Predictions of a model fitted to DFT (not simulated directly)

Calculations on Co2NbN2 (space group C2/m) with ML-r2SCAN yield an ω_p of 2.10 eV.
With ML-r2SCAN with HSE06 band edges, we obtain for the H_i defect in SnBeAs2 (space group I-42d, #122) (growth conditions most conducive to defect formation) (remark: further charges may be stable) a formation energy (E_F = E_g/2) of 2.00 eV.
With ML-PBEsol, we obtain for Pd3Sn4 (space group C2/m) an electrical resistivity at 300 K of 15.4 μΩ cm.
With ML-r2SCAN, we obtain for Rh2ScSi2 (space group I4/mmm, #139) an electrical resistivity at 300 K of 20.4 μΩ cm.
Calculations on a film of largely disordered Mg3Bi on a-Al2O3 with ML-r2SCAN (remark: a learned potential made the glass) yield a W_sep (unrelaxed) of 1.83 J m⁻².
Calculations on Ni15GaZn2Sc6 (space group P-1, #2) with ML-r2SCAN yield an ω_p of 2.43 eV.
With ML-r2SCAN+rVV10, we obtain for Al7B6S13 (space group P321, #150) a shear modulus μ of 24.3 GPa.
With ML-r2SCAN with HSE06 band edges, we obtain for Ba on Rb's site in Rb3IO5 (space group Cmcm) (remark: further charges may be stable) a (0/+) defect level above the top of the valence band of 2.92 eV.